ML-r2SCAN predicts that Sn2Zn3Y3 (space group Cmcm) has a lowest volume plasmon energy Ep of 13 eV.
ML-r2SCAN+U shifted to the HSE06 gap gives Pd2CoFeBr6F6 (space group R-3) a maximum theoretical PV efficiency for a 0.5-micrometer-thick absorber (direct absorption only) of 26 %.